* La(H2PS2)3(100) surface (space group C2/m), from the bulk band edges: ML-r2SCAN+rVV10 ionization potential 6.2 eV
* R-3m B(11-20) on R-3m RbTbS2(10-14): ML-r2SCAN+rVV10 with HSE06 band edges (remark: 4f levels left out) valence offset (film less substrate) 2.4 eV
* RuGe(011) surface (space group Pnma): ML-r2SCAN work function 4.7 eV
* ZnF2 (zinc difluoride) (space group C2/m), (001) surface: ML-r2SCAN+rVV10 surface energy 0.5 J/m²
* Lu12Ta3ReO28 (space group C2), interstitial H: an ML model of the study of a defect (r2SCAN, against HSE06's band edges, with one trapped carrier's self-interaction removed) (remark: further charges may be stable) defect's formation energy in mid-gap, under the growth that favours it 0.6 eV
* SrSmGaO4 (space group Pna21): ML-r2SCAN, over all directions mean electron mass 0.5 electron masses
* Li2O(SO3)2 (space group Pba2), N_O defect: ML-HSE06 (remark: further charges may be stable) transition level above valence band (+1/0) 1.0 eV
* AlZr4N3 (space group P63/mmc): ML-r2SCAN (remark: without LO-TO splitting) top optical phonon 546 cm⁻¹